Approximate values from a learned model for real and hypothetical materials (not simulated directly).

Task: estimate the ML-r2SCAN meta-GGA result for trigonal BaBPO5 (P3121, No. 152).
Answer: electron Frohlich coupling 2.82

Q: What does ML-r2SCAN meta-GGA give for rhombohedral Ca3LiPO6 (R-3c, No. 167)?
A: The electron mass (in the ab plane) is 0.74 m_e.